compound  symmetry  theory  speed of sound (longitudinal) [km s⁻¹]
triclinic Bi2VS8  P-1  ML-r2SCAN+rVV10  2.95
trigonal Sn14Ag3Zn5Ba3  P3m1  ML-DFT-r2SCAN  3.34
hexagonal Cu5Zn2AlY4  P-6m2  ML-DFT-r2SCAN  4.39
orthorhombic PaRhBa4O8  Cmmm  ML-DFT-r2SCAN  5.00
W2B3  Imm2  ML-DFT-r2SCAN  6.90
orthorhombic Ti3SiGe2Pd2  Immm  ML-DFT-r2SCAN  5.74
monoclinic Au2AgY8  C2/m  ML-DFT-r2SCAN  3.69
cubic SnCa3P  Pm-3m  ML-r2SCAN+rVV10  4.97
tetragonal RhV9Mg8O30  P4_2/mnm  ML-r2SCAN+U  7.81
Nd3Co3Ga  Cmcm  ML-DFT-r2SCAN  3.52
cubic PdTi3N  Pm-3m  ML-DFT-r2SCAN  7.24
orthorhombic RuVSb  Pnma  ML-DFT-r2SCAN  5.05